Estimates for ideal, clean interfaces

estimated r2SCAN+rVV10 run on rhombohedral SrCN₂(112̄0)/orthorhombic FeSe₂(101) finished: work of separation = 0.56 J/m2
estimated r2SCAN+rVV10 run on tetragonal Ti₅Si₄(001)/cubic LiZn(100) finished: work of separation = 2.37 J/m2
estimated r2SCAN+rVV10 run on P63/mmc Ti2InN(10-10) on Fm-3m BaS(100) (remark: this method failed a lab check: work of separation) finished: work of separation = 0.36 J/m2
estimated r2SCAN+rVV10 run on monoclinic Ni₃Sn₄(001)/tetragonal CuAu(101) finished: work of separation = 2.16 J/m2
estimated r2SCAN+rVV10 run on CsCl-type LiTl(100)/rhombohedral MgAl₂Se₄(0001) (remark: this method failed a lab check: work of separation) finished: work of separation = 0.53 J/m2
estimated r2SCAN+rVV10 run on orthorhombic ZrPtGe(100)/cubic ZnS(110) (remark: this method failed a lab check: work of separation) finished: work of separation = 2.03 J/m2
estimated r2SCAN+rVV10 run on cubic TiW(100) [bcc (100)]/rhombohedral RbLaO₂(0001) (remark: this method failed a lab check: work of separation) finished: work of separation = 0.36 J/m2
estimated r2SCAN+rVV10 run on rock-salt CdO(100)/orthorhombic Si₂CN₄(100) finished: work of separation = 1.93 J/m2